Machine-learning estimates, not calculations

At the estimated HSE06 level, Ti substituting for Hf next to a Hf interstitial in monoclinic HfO2 (remark: shallow levels aren't counted) shows a +1/0 level relative to the VBM of 4.56 eV. According to surrogate HSE06, the Y-on-Si substitution adjacent to Te at a site normally held by O in alpha-quartz SiO2 [P3221] (remark: shallow levels aren't counted) has a 0/-1 thermodynamic level (from VBM) of 3.92 eV. At the surrogate HSE06 level, the 1NN complex of one F atom in an interstitial position with the S-on-C substitution in C [Fd-3m] (remark: shallow levels aren't counted) shows a transition level above valence band (0/-1) of 4.56 eV. According to ML-predicted HSE06, C on the Ga site paired with interstitial F in β-Ga2O3 (remark: shallow levels aren't counted) has an energy of the +2/+1 transition above the valence band top of 0.46 eV. According to surrogate HSE06, the 1NN complex of Fe substituting for Ga with one Y atom in place of a host Ga atom in wurtzite GaN (remark: shallow levels aren't counted) has a 0/-1 ionization level above the VBM of 2.7 eV. At the estimated HSE06 level, the Te_O-Zn_Sn pair in romarchite (SnO) (remark: shallow levels aren't counted) shows a (+1/0) level measured from the valence band maximum of 0.15 eV. At the ML-predicted HSE06 level, the Cl_i-Cr_i pair in silicon (remark: shallow levels aren't counted) shows a transition level above valence band (+1/0) of 0.99 eV. At the ML-estimated HSE06 level, Hf occupying one B site adjacent to N on the B sublattice in hexagonal BN (remark: shallow levels aren't counted) shows a transition level above valence band (+2/+1) of 0.73 eV. At the ML-HSE06 level, a W vacancy paired with an extra, interstitial Na atom in bulk 2H-WSe2 (remark: shallow levels aren't counted) shows a -1/-2 level relative to the VBM of 0.92 eV. According to ML-HSE06, the complex formed by a phosphorus substitutional on lanthanum and the vanadium interstitial in rhombohedral LaAlO3 [R-3c] (remark: shallow levels aren't counted) has an E(5+/4+) - E_VBM of 2.11 eV. According to estimated HSE06, La on Si's site next to Pd on C's site in 4H-SiC (remark: shallow levels aren't counted) has a thermodynamic +3/+2 level above the valence band of 0.26 eV. According to ML-HSE06, Sn on Ge's site next to Zn on Ge's site in diamond-cubic Ge [Fd-3m] (remark: shallow levels aren't counted) has a ε(-1/-2) above the valence band maximum of 0.18 eV. At the ML-estimated HSE06 level, the As_O-Cr_i complex in wurtzite ZnO (remark: shallow levels aren't counted) shows a position of the +2/+1 level above the VBM of 1.26 eV. At the ML-predicted HSE06 level, a Ce vacancy paired with a vacant Ce site in fluorite CeO2 (remark: shallow levels aren't counted) shows a position of the -2/-3 level above the VBM of 1.64 eV. At the ML-estimated HSE06 level, Ag on Si's site next to P on Si's site in sinoite (Si2N2O) (remark: shallow levels aren't counted) shows a -1/-2 thermodynamic level (from VBM) of 2.91 eV. According to ML-HSE06, the 1NN complex of N substituting for As with the W_Ga substitutional defect in zinc-blende GaAs (remark: shallow levels aren't counted) has a transition level above valence band (0/-1) of 1.2 eV. According to surrogate HSE06, interstitial C next to interstitial K in zinc-blende InP [F-43m] (remark: shallow levels aren't counted) has a ε(+1/0) referenced to the valence band edge of 0.95 eV. According to ML-predicted HSE06, substitutional B on the Al sublattice next to C substituting for Al in θ-Al2O3 [C2/m] (remark: shallow levels aren't counted) has a ε(+1/0) referenced to the valence band edge of 4.54 eV. At the ML-predicted HSE06 level, the nearest-neighbour configuration of Li at an interstitial site and Sb substituting for Ca in α-CaF2 (remark: shallow levels aren't counted) shows a thermodynamic 0/-2 level above the valence band of 8.02 eV. According to estimated HSE06, Nb on Zr's site next to interstitial Co in monoclinic ZrO2 (remark: shallow levels aren't counted) has a transition level above valence band (0/-1) of 4.43 eV. At the ML-predicted HSE06 level, the first-neighbour pair formed by O at an interstitial site and one Zn atom in place of a host Si atom in β-Si3N4 (remark: shallow levels aren't counted) shows an energy of the +1/0 transition above the valence band top of 0.15 eV. According to ML-HSE06, one C atom in place of a host La atom next to W at a site normally held by La in hexagonal La2O3 (remark: shallow levels aren't counted) has an energy of the -5/-6 transition above the valence band top of 4.98 eV. According to estimated HSE06, a vacancy left by a missing Al atom directly beside the Ni interstitial in wurtzite AlN (remark: shallow levels aren't counted) has a +2/+1 charge-state transition energy above the VBM of 0.5 eV. According to ML-estimated HSE06, Y on Ge's site next to interstitial Co in alpha-quartz GeO2 (remark: shallow levels aren't counted) has a ε(+2/+1) above the valence band maximum of 0.66 eV. According to ML-predicted HSE06, a complex of Se substituting for O and Se substituting for O at nearest-neighbour separation in rutile TiO2 (remark: shallow levels aren't counted) has an energy of the +4/+2 transition above the valence band top of 1.14 eV. According to ML-estimated HSE06, Cd on Zr's site next to interstitial Cu in HfZrO4 [Pc] (an ordered alloy) (remark: shallow levels aren't counted) has a E(-1/-3) − E_VBM of 5.06 eV. According to ML-predicted HSE06, a complex of Ca at a site normally held by Zn and the V_Se defect at nearest-neighbour separation in zinc-blende ZnSe [F-43m] (remark: shallow levels aren't counted) has a ε(0/-2) above the valence band maximum of 2.38 eV. At the ML-HSE06 level, the V_O-Be_i complex in cubic Y2O3 (remark: shallow levels aren't counted) shows a ε(+3/+2) − E_V of 2.58 eV. At the estimated HSE06 level, the Ga vacancy beside Na in place of one Ga atom in zinc-blende GaP [F-43m] (remark: shallow levels aren't counted) shows a -4/-5 charge-state transition energy above the VBM of 2.19 eV. At the ML-predicted HSE06 level, the W_In-Cu_i complex in bixbyite In2O3 [Ia-3] (remark: shallow levels aren't counted) shows an energy of the +3/+2 transition above the valence band top of 2.33 eV. At the ML-HSE06 level, Re at a site normally held by Ga as a nearest neighbour of a single Li atom replacing In in InGaZnO4 [P2/m] (an ordered alloy) (remark: shallow levels aren't counted) shows an energy of the +1/0 transition above the valence band top of 2.39 eV. At the surrogate HSE06 level, the Cl-on-Te substitution with the Sn-on-Cd substitution as its nearest neighbour in zinc-blende CdTe (remark: shallow levels aren't counted) shows a (+3/+1) level measured from the valence band maximum of 0.28 eV.